## La4RhAs [P21/m]
ML-r²SCAN results
predicted energy band gap: 0.00 eV

## AgCo2Te2 [Cmmm]
ML-r²SCAN results
predicted energy band gap: 0.00 eV

## La16Ga6N19 [C2/m]
ML-r²SCAN results
electron-phonon resistivity at 300 K: 121 μΩ-cm

## In0.3125Al0.6875As0.0625P0.9375/In0.125Ga0.875As on GaAs(110)
ML-HSE06 + spin-orbit coupling results
remark: this method failed a lab check
VBM of the first layer relative to the second layer: -0.85 eV